1. LiCr₂O₁₁P₂ [P2₁/c]: ML-r²SCAN+U hole mass 10.4 m_e
2. WSc₄Te₃(011) surface [P2/c]: ML-r²SCAN+rVV10 surface energy 0.84 J/m2
3. a-Ge₀.₅₃Ti₀.₄₇O₁.₇₄₂N₀.₁₇₂: ML-HSE06 hybrid DFT (remark: a learned potential made the glass) predicted gap with tail states 3.72 eV
4. cubic GaAs(100) on a cubic Si(100) substrate: ML-r²SCAN+rVV10 with HSE06 band edges valence offset (film less substrate) 0.06 eV
5. Zn₃CoCa [Cmcm]: ML-r2SCAN meta-GGA formation energy -0.11 eV/atom
6. Ag₃SbS₄ [Pmn2₁], Br at the S position (BrS), optimal growth conditions for forming the defect: ML-r²SCAN with HSE06 band edges (remark: further charges may be stable) formation energy with Fermi level in mid gap 0.88 eV
7. a-As₅₀Se₃₀S₂₀: ML-r²SCAN+D3 (remark: a learned potential made the glass) formation energy -0.01 eV/atom
8. Na2Fe2RaH6 [Pnma], (110) surface, from the bulk band edges: ML-HSE06 hybrid DFT ionization potential 3.15 eV
9. Mo₃YLiO₈(10-13) surface [P3m1]: ML-r²SCAN+U surface energy 1.32 J/m2
10. Sn(100)/single-layer ZrS₃ contact: ML-r²SCAN+rVV10 unrelaxed work of separation 0.36 J/m²
11. Hf5Bi3 [P63/mcm]: ML-r²SCAN+rVV10 predicted band gap 0.00 eV
12. CuPd₂Zr₂C₃ [P2₁/m]: ML-r2SCAN meta-GGA formation energy -0.44 eV/atom